# Neural-network predictions for materials that may not exist (not simulated directly)

Calculations on Sr6CoN5 (space group P63/mcm) with ML-r²SCAN yield a mean electron effective mass of 6.4 electron masses. Calculations on a (121) slab of AlTa<sub>4</sub>Te<sub>4</sub> (space group #72) with ML-r2SCAN+rVV10 yield a surface energy of 0.19 J/m². With ML-r²SCAN, we obtain for cadmium in tantalum at 900 K a free energy of segregation to grain boundaries of -0.40 eV. With ML-r2SCAN+rVV10, we obtain for a neutral Bi vacancy in ScBiO3 (space group R3m) (Bi-rich) a formation energy of 6.19 eV. Calculations on trigonal SrMg<sub>2</sub>Sb<sub>2</sub>(0001) covered by rhombohedral Bi<sub>2</sub>Te<sub>2</sub>Se(0001) with ML-r2SCAN+rVV10 (remark: this method failed a lab check) yield a work of separation of 0.40 J/m². Calculations on a film of Ti<sub>3</sub>Mo on a-HfSiO<sub>4</sub> with ML-r²SCAN (remark: a learned potential made the glass) yield a unrelaxed work of separation of 2.94 J/m². With ML-r²SCAN, we obtain for OsU (space group #221) a bulk modulus of 193 GPa. Calculations on a (10-1) slab of Cr<sub>3</sub>Se<sub>20</sub>V<sub>5</sub> (space group #6) with ML-r2SCAN+rVV10 yield a surface energy of 0.28 J/m². Calculations on amorphous NiGeB (atomic ratio Ni:Ge:B = 64:15:21) with ML-r²SCAN (remark: a learned potential made the glass) yield a density of 8.18 g/cm³. With ML-r2SCAN with HSE06's shift, we obtain for amorphous Al–Zr–Sc–O–N (22.4 at.% Al, 9.8 at.% Zr, 8.6 at.% Sc, 45.6 at.% O and 13.6 at.% N) (remark: a learned potential made the glass; this method failed a lab check) a predicted Tauc gap of 4.11 eV. Calculations on Rb<sub>2</sub>S<sub>3</sub> (space group #36) with ML-r²SCAN yield an electronic permittivity of 3.62. With ML-r²SCAN, we obtain for Ge<sub>2</sub>NbY (space group #166) a formation energy of -0.64 eV per atom.